Surrogate-model predictions

compound  method  remark  work of separation [J/m²]
orthorhombic YGe3 (010) on an orthorhombic Cr3C2 (001) substrate  ML-estimated r²SCAN+rVV10  -  4
Tl (0001)–LaOBr (001) (matlockite type) interface  ML-estimated r²SCAN+rVV10  this method failed a lab check: a work of adhesion's change between two substrates  0.3
orthorhombic NiGe (001) on a rhombohedral LaCuO3 (01-12) substrate  ML-estimated r²SCAN+rVV10  -  3.2
P63/mmc Nb2GaC(0001) on R-3m Ti5Al2C3(0001)  ML-estimated r²SCAN+rVV10  -  5.2
cubic TiC (100) on a trigonal Ge2Sb2Te5 (0001) substrate  ML-estimated r²SCAN+rVV10  this method failed a lab check: work of separation  0.4
I4/mmm TiAl3(112) on P3121 AlPO4(10-10)  ML-estimated r²SCAN+rVV10  this method failed a lab check: work of separation  0.7
Rh (111)–Sr-ended SrZrO3 (101) (orthorhombic perovskite type) interface  ML-estimated r²SCAN+rVV10  this method failed a lab check: a work of adhesion's change between two substrates  1.2
AgMg (110)–Nb2C (01−12) (anti-CdI2 type) interface  ML-estimated r²SCAN+rVV10  this method has passed no lab check, and failed one on pairs that react  2.2
cubic CuBr (110) on an orthorhombic SrHfO3 (001) substrate  ML-estimated r²SCAN+rVV10  -  1.1
cubic FeNi3 (100) on a tetragonal Cr5B3 (001) substrate  ML-estimated r²SCAN+rVV10  -  6.5
Fm-3m Ag(110) on Pnma TaVO5(100)  ML-estimated r²SCAN+rVV10  this method failed a lab check: work of separation  0.5
Fm-3m HfN(100) on P-3m1 ZrSe2(0001)  ML-estimated r²SCAN+rVV10  this method failed a lab check: work of separation  1.6